Li2BeO2 (Pmma) by ML-HSE06 → predicted energy band gap 7.20 eV
Ti2Zn2In (Cmmm) by ML-HSE06 → predicted energy band gap 0.00 eV
KNaNpIrF9 (Pnma) by ML-HSE06 → predicted energy band gap 2.73 eV
Cr3Ag2Mo3S18 (R3m) by ML-HSE06 → predicted energy band gap 0.93 eV
Sr2NiTeO6 (P-1) by ML-HSE06 → predicted energy band gap 3.90 eV
CdH2S2O8 (P21/c) by ML-HSE06 → predicted energy band gap 6.44 eV
ordered Sn0.5Si0.5 (R-3m) by ML-DD-RSH-CAM with spin-orbit coupling → predicted energy band gap 0.51 eV
Ca2GeS4 (Cmmm) by ML-HSE06 → predicted energy band gap 1.95 eV
CdNi8Co3(PO4)8 (P1) by ML-HSE06 → predicted energy band gap 4.45 eV
SmAgUO5 (P-1) by ML-G0W0 with spin-orbit coupling (remark: 4f levels left out) → predicted energy band gap 3.29 eV
ordered ZnTe0.2Se0.8 (P3m1) by ML-G0W0 with spin-orbit coupling → predicted energy band gap 1.50 eV
TaNi3O6 (C2/m) by ML-HSE06 → predicted energy band gap 1.68 eV
Cs4RhO5 (I41/a) by ML-HSE06 → predicted energy band gap 1.78 eV
scandium pyrosilicate (Sc2Si2O7) (P21/c) by ML-GW (G0W0@r2SCAN) → predicted energy band gap 7.85 eV
RbTl2Cr6FeBi2O24 (P-1) by ML-HSE06 → predicted energy band gap 2.78 eV
BiSbIBrO10 (P1) by ML-HSE06 → predicted energy band gap 3.45 eV
CsSc(SeO4)2 (C2/m) by ML-HSE06 → predicted energy band gap 5.88 eV
NiCd2InSe4 (Cm) by ML-HSE06 → predicted energy band gap 0.85 eV
Cs2UF8 (Imm2) by ML-HSE06 → predicted energy band gap 4.50 eV
CrHfSbO6 (P42nm) by ML-HSE06 → predicted energy band gap 4.35 eV
Mg7Ti8Fe2O22 (Pnnm) by ML-HSE06 → predicted energy band gap 1.62 eV
Rb3NbTe4 (Pnma) by ML-HSE06 → predicted energy band gap 1.96 eV
FrCl2PuF6 (R3) by ML-HSE06 → predicted energy band gap 2.56 eV
Sr7Cr5Ga7P10 (P3m1) by ML-HSE06 → predicted energy band gap 0.00 eV
Ag2YNpO6 (Pc) by ML-HSE06 → predicted energy band gap 1.88 eV
Si3Te2Se (P-3m1) by ML-HSE06 → predicted energy band gap 0.00 eV
B12Al12S35 (P1) by ML-HSE06 → predicted energy band gap 2.90 eV
LaCuNb2O7Br (Pbam) by ML-HSE06 → predicted energy band gap 2.25 eV
CsBaI3 (P4/mbm) by ML-HSE06 → predicted energy band gap 4.54 eV
ordered MgGeSb0.5As1.5 (C2) by ML-HSE06 → predicted energy band gap 1.20 eV
TiBr2·6H2O (C2/m) by ML-HSE06 → predicted energy band gap 3.58 eV
Ba3Ta6Si4O26 (P-62m) by ML-HSE06 → predicted energy band gap 4.65 eV